Predictions of a model fitted to DFT:

Calculations on a neutral Al vacancy in Al2AsP [R3m] (Al-rich) with ML-r²SCAN yield an E_f of 5.13 eV. Calculations on an oxygen-site vacancy in Lu3Cr5O12 [#230] with ML-HSE06 (remark: further charges may be stable) yield a trap level E_t − E_v (+/0) of 2.12 eV.